Machine-learning estimates, not calculations

* anatase TiO2, Si occupying one Ti site directly beside the C-on-O substitution: surrogate HSE06 (remark: shallow levels aren't counted) thermodynamic +1/-2 level above the valence band 3.46 eV
* diamond cubic Si (space group Fd-3m), interstitial C atom adjacent to a vacancy left by a missing Si atom: estimated HSE06 (remark: shallow levels aren't counted) location of ε(0/-1) above the valence band edge 0.93 eV
* α-Al2O3 (space group R-3c), Al on O's site next to Cd on Al's site: ML-estimated HSE06 neutral binding energy 4.86 eV
* SiGe, mobile interstitial Bi in charge state +1, ordered zinc-blende: ML-r2SCAN migration barrier 1.44 eV
* 2H-MoS2 (space group P63/mmc), single F interstitial in the first coordination shell of Si on the Mo sublattice: surrogate HSE06 fixed-charge binding energy for Si_Mo(0) + F_i(-1) → Si_Mo–F_i(-1) 0.44 eV
* w-AlN, Ga_Al substitutional defect paired with the Ni interstitial at nearest-neighbour distance: ML-HSE06 (remark: shallow levels aren't counted) ε(+2/+1) above the valence band maximum 1.2 eV
* diamond, Sc substituting for C and a single Al atom replacing C side by side: surrogate HSE06 fixed-charge binding energy for Al_C(-1) + Sc_C(-1) → Al_C–Sc_C(-2) -2.43 eV
* SiC (space group F-43m), vanadium migration by the interstitial mechanism, 3C, charge +1: estimated HSE06 migration barrier 2.99 eV
* ZrO2, interstitial C atom [+2], monoclinic: surrogate r2SCAN energy barrier for diffusion (excluding formation) 1.24 eV
* α-quartz SiO2, first-neighbour pair formed by Cu occupying one Si site and the C_O substitutional defect: ML-HSE06 (remark: shallow levels aren't counted) ε(+2/+1) referenced to the valence band edge 2.01 eV
* zinc-blende GaAs, B_Ga-La_Ga complex: estimated HSE06 neutral-state association energy 0.28 eV
* polar orthorhombic HfO2, B interstitial [+1]: ML-estimated r2SCAN migration barrier 1.04 eV